Estimates from a network trained on simulations for materials that may not exist (not first-principles results)

Q: What does ML-r²SCAN give for Lu<sub>2</sub>AlSbO<sub>7</sub> in Imma (remark: without LO-TO splitting)?
A: The maximum zone-center phonon frequency (no LO-TO splitting) is 827 cm^-1.

Task: estimate the ML-r²SCAN result for the amorphous SiO<sub>2</sub>/HfO<sub>2</sub> interface modified by an oxide layer of 75 at.% Nb and 25 at.% U on a cation basis (remark: a learned potential made the glass; this method failed a lab check; the HfO2 is largely crystalline).
Answer: ΔVt -0.259 V